Surrogate-model predictions

| Crystal | Space group | System | Functional | Result |
|---|---|---|---|---|
| HfZrO4 | Pc | complex of substitutional Al on the Zr sublattice and an extra, interstitial Co atom, an ordered alloy | estimated HSE06 | association energy for Al_Zr(0) + Co_i(+3) → Al_Zr–Co_i(+3) 1.57 eV |
| ferroelectric orthorhombic HfO2 | - | Mg-on-Hf substitution paired with one Fe atom in place of a host Hf atom at nearest-neighbour distance | ML-predicted HSE06 | pair binding energy for a Fermi level at mid-gap -0.2 eV |